Every entry in this file is a machine-learned estimate of what the listed functional would return, not a calculated or measured result. Some random noise has been added.

Note on the first-neighbour pair formed by one Ti atom in place of a host Mo atom and substitutional Te on the S site in monolayer MoS2: pairing energy (isolated neutral defects minus neutral pair, positive if bound) with ML-estimated HSE06 is 0.8 eV.
Within the ML-estimated r2SCAN+rVV10 approximation, the interfacial work of separation for the Os(0001)/ReB2(11-20) (rhenium diboride structure) boundary decorated with O at an areal density of 10.7 nm^-2 (remark: this method has passed no lab check, and failed one on pairs that react) takes the value 2.2 J/m².
The predicted pair binding strength (energy by which the neutral pair lies below its separate neutral constituents) for one Hf atom adsorbed on the sheet paired with the Sc adatom at nearest-neighbour distance in monolayer MoS2, using ML-estimated HSE06, is 1.2 eV.
The ML-estimated HSE06 value of the pairwise binding energy for the first-neighbour pair formed by Se substituting for O and Cl occupying one O site in Al2O3 (R-3c) (remark: all defects neutral) is 0.3 eV.
For an extra Sc atom between lattice sites at the Ge(111) face beneath a layer of Y3Si5 (remark: an idealized interface), we find the ML-estimated r2SCAN interface segregation energy (referenced to the dopant inside the semiconductor, negative if the best interface site attracts it) to be -0.70 eV.
For the interfacial dopant segregation energy for the Co interstitial in the interfacial region of V3Ge/Si(110) (remark: an idealized interface), the ML-estimated r2SCAN value is -2.5 eV.
For a system consisting of Rh(111) on β-gallia-type Ga2O3(100) with an amount of Si equivalent to 0.61 ML between them (remark: not checked against measurements), the ML-estimated r2SCAN relaxed work of separation is 0.04 J/m2.
Within the ML-estimated HSE06 approximation, the pair binding energy (neutral charge states, negative if unbound) for a single N atom replacing Ge next to one Au atom in place of a host Si atom in SiGe (F-43m) takes the value 2.2 eV.
Density functional theory with ML-estimated HSE06 puts the binding energy for Zr occupying one La site in the first coordination shell of the B interstitial in rhombohedral LaAlO3 (remark: all defects neutral) at 2.35 eV.
ML-estimated HSE06 | one Sc atom in an interstitial position next to the Sb-on-Te substitution in ZnTe | neutral binding energy (referenced to the two isolated neutral defects, positive if pairing is favoured) | 2.55 eV
The ML-estimated HSE06 number for the binding energy of the first-neighbour pair formed by interstitial Na and the Bi_Ge substitutional defect in SiGe (F-43m) (remark: all defects neutral) is about 1.0 eV.
Within the ML-estimated r2SCAN approximation, the segregation energy for a substitutional Mg atom sitting between the Zr6FeAl2 film and the Si(001) surface (remark: an idealized interface) takes the value -2.66 eV.
For a cluster of one Si and one Zn substituted next to a vacancy in Ge (Fd-3m), the total neutral-cluster binding energy at the ML-estimated HSE06 level of theory is 1.1 eV.
The ML-estimated r2SCAN result for the segregation energy per atom (most stable interface position minus a position inside the semiconductor) of the Yb (fcc)/Ge(110) interface with interstitial Ti (remark: an idealized interface) is -3.4 eV.
The value we adopt for the ML-estimated HSE06 neutral-pair binding energy (positive when the pair is more stable than its separate neutral parts) of Al occupying one Si site and substitutional Ba on the Ge site on neighbouring sites in SiGe, ordered as zinc blende (the real alloy is random) is 1.0 eV.
The ML-estimated HSE06 functional places the neutral complex binding energy for interstitial Co as a nearest neighbour of an interstitial Ta atom in GaN at 2.4 eV.
When a defect pair in germanium with Ca substituting for Ge next to interstitial Cu is treated with ML-estimated HSE06, the complex binding energy (sum of the two neutral formation energies minus that of the neutral pair) is 2.7 eV.
